{"formula": "AgMg2GaTe4", "sg": "I-42m", "case": "Ga-site Zn, under the most favorable growth conditions for the defect", "xc": "ML-r²SCAN+rVV10 with HSE06 band edges", "remark": "further charges may be stable", "formation energy with Fermi level at valence band top (charge 0) [eV]": 1.12}
{"formula": "walstromite (BaCa2Si3O9)", "case": "O-site C, under the most favorable growth conditions for the defect", "xc": "ML-r²SCAN with HSE06 band edges", "remark": "further charges may be stable", "formation energy with Fermi level at valence band top (charge 0) [eV]": 3.92}
{"formula": "Sr3(AsO3)2", "sg": "R-3c", "case": "vacant As site, under the most favorable growth conditions for the defect", "xc": "ML-r²SCAN with HSE06 band edges", "remark": "further charges may be stable", "formation energy with Fermi level at valence band top (charge 0) [eV]": 3.49}
{"formula": "Ba2InTiS5", "sg": "Cmc21", "case": "vacant Ba site, under the most favorable growth conditions for the defect", "xc": "ML-r²SCAN+rVV10 with HSE06 band edges", "remark": "further charges may be stable", "formation energy with Fermi level at valence band top (charge 0) [eV]": 1.85}